| Compound | Symmetry | System | Functional | IP [eV] |
|---|---|---|---|---|
| Rb2Hf3Se6(Se2) | P-1 | (0 0 1) surface plane | ML-DFT-r2SCAN | 3.13 |